Estimates for ideal, clean interfaces

According to estimated r2SCAN+rVV10, cubic FeNi$_3$(110) with a η′-Cu$_6$Sn$_5$(100) overlayer has a work of separation of 3.17 J/m². According to estimated r2SCAN+rVV10, P63/mmc ZrNi3(10-10) on Fmmm Cs2P3(111) (remark: this method failed a lab check: work of separation) has a work of separation of 1.51 J/m². According to estimated r2SCAN+rVV10, L12 VRh$_3$(110) with a hexagonal Mg(0001) overlayer has a work of separation of 3.48 J/m². According to estimated r2SCAN+rVV10, Im-3m Na(100) on F-43m NiMnSb(111) has a work of separation of 1.1 J/m². According to estimated r2SCAN+rVV10, monoclinic As$_2$Te$_3$(001) with an orthorhombic Bi$_2$O$_2$S(021) overlayer has a work of separation of 0.43 J/m². According to estimated r2SCAN+rVV10, Pnma GdScO3(001) on Pnma GdGaO3(001) has a work of separation of 2.55 J/m². According to estimated r2SCAN+rVV10, B2 TiRe(111) with a cubic Laves phase YNi$_2$(111) overlayer has a work of separation of 3.8 J/m². According to estimated r2SCAN+rVV10, tetragonal Sm$_2$O$_2$Te(103) with a cubic FeNi$_3$(110) overlayer (remark: this method failed a lab check: work of separation) has a work of separation of 1.95 J/m².